{"compound": "K2NaLiS2", "space_group": "Ibam, orthorhombic", "method": "ML-r2SCAN", "electron band mass [m0]": 0.35}
{"compound": "La0.61Ti0.23Ta0.16O1.78 glass", "method": "ML-r2SCAN", "remark": "a learned potential made the glass", "dielectric constant κ (static)": 23.9}
{"compound": "amorphous SiO2/HfO2 gate stack with 75% Gd–25% Po oxide dipole layer", "method": "ML-r2SCAN", "remark": "a learned potential made the glass; this method failed a lab check; the HfO2 is largely crystalline", "ΔV_th [V]": -0.723}
{"compound": "GaSb/In0.75Ga0.25As0.5625Sb0.4375 (substrate: GaSb(110))", "method": "ML-HSE06+SOC", "remark": "this method failed a lab check", "CBO (second layer relative to the first layer) [eV]": -0.64}
{"compound": "CH glass (atomic ratio C:H = 94:6, 3.186 g/cc)", "method": "ML-r2SCAN+rVV10", "remark": "a learned potential made the glass", "E-modulus [GPa]": 719}
{"compound": "Cmcm ScGe(010) on Cm ScAl3N4(010) [wurtzite (11-20)]", "method": "ML-r2SCAN+rVV10 with HSE06 band edges", "remark": "this method failed a lab check", "Schottky barrier to the conduction band [eV]": 1.95}
{"compound": "W3Ni4Al2", "space_group": "P2_1/m, monoclinic", "method": "ML-r2SCAN", "estimated electronic band gap [eV]": 0.00}
{"compound": "FeAl (iron monoaluminide)", "space_group": "P4/mmm, tetragonal", "system": "(100) surface plane", "method": "ML-RPBE", "DFT-RPBE adsorption energy E_ads of C [eV]": 1.87}
{"compound": "MnO2 (manganese dioxide)", "space_group": "C2/m, monoclinic", "method": "ML-r2SCAN+U", "remark": "without LO-TO splitting", "maximum zone-center phonon frequency (no LO-TO splitting) [cm⁻¹]": 773}
{"compound": "Ce3CaMo2O9", "space_group": "P-3m1, trigonal", "method": "ML-r2SCAN+U", "valence-band hole effective mass [m0]": 10.8}
{"compound": "amorphous Mg39Al37La24 oxide", "method": "ML-r2SCAN", "remark": "a learned potential made the glass", "ΔE_f [eV/atom]": -3.15}
{"compound": "silicon strontium barium oxynitride glass (Si0.68Sr0.2Ba0.12O0.672N0.672)", "method": "ML-r2SCAN", "remark": "a learned potential made the glass", "dielectric constant κ (static)": 10.0}
{"compound": "Pna21 BeSiN2(100) on Fm-3m TmN(100)", "method": "ML-r2SCAN+rVV10 with HSE06 band edges", "remark": "4f levels left out", "VBO (film relative to the substrate) [eV]": -1.68}
{"compound": "Na19Gd7Tl7GaO32", "space_group": "Cmc2_1, orthorhombic", "method": "ML-r2SCAN", "bulk modulus B_0 [GPa]": 83}
{"compound": "H dissolved in Ni at 900 K", "method": "ML-r2SCAN", "Gibbs free energy of grain boundary segregation [eV]": -0.26}
{"compound": "C7H13ClOPdS", "space_group": "P-1", "method": "ML-r2SCAN+rVV10, averaged at 300 K", "mean hole effective mass m_h* [m0]": 12.2}